Values estimated by a neural network.

hexagonal Al₃RhLa₃Si₂ (No. 189), neutral Al-site vacancy (V_Al), Al-rich limit
functional: ML-r²SCAN
E_f: 1.69 eV

hexagonal Fe₃Ga (No. 194), neutral Ga-site vacancy (V_Ga), Ga-rich limit
functional: ML-r²SCAN
E_f: 2.37 eV

rhombohedral Be₃Sc₁₀Ca₉N₁₈ (No. 166), neutral N-site vacancy (V_N), N-rich limit
functional: ML-r²SCAN
E_f: 2.48 eV

monoclinic Cu₂GeIn₂S₅ (No. 8), neutral S-site vacancy (V_S), S-rich limit
functional: ML-r²SCAN
E_f: 1.74 eV